Estimates for ideal, clean interfaces

At the ML-estimated r2SCAN+rVV10 level, Fddd TiSi2(001) on Imma BaPbO3(001) (remark: this method failed a lab check: work of separation) shows a work of separation of 3.7 J/m². According to ML-estimated r2SCAN+rVV10, the Fe(100) (Im-3m)/Pb2OClF(010) (Cmme) interface (remark: this method failed a lab check: work of separation) has a work of separation of 0.7 J/m². According to ML-estimated r2SCAN+rVV10, a Sr(111) coating on corundum-structured Al2O3(11−20) (remark: this method failed a lab check: a work of adhesion's change between two substrates) has a work of separation of 1.3 J/m². According to ML-estimated r2SCAN+rVV10, R-3m RbHoO2(10-14) on F-43m LiAlSi(110) has a work of separation of 0.7 J/m². At the ML-estimated r2SCAN+rVV10 level, the Ta(110) (Im-3m)/CoSn(0001) (P6/mmm) interface shows a work of separation of 4.9 J/m². According to ML-estimated r2SCAN+rVV10, the BaZnF4(010) (Cmc21)/AgInSe2(110) (I-42d) interface has a work of separation of 0.5 J/m². At the ML-estimated r2SCAN+rVV10 level, the RbLuO2(0001) (R-3m)/Ge(111) (Fd-3m) interface shows a work of separation of 0.4 J/m². At the ML-estimated r2SCAN+rVV10 level, the Ag3Sn(001) (Pmmn)/Dy(0001) (P63/mmc) interface shows a work of separation of 2.4 J/m².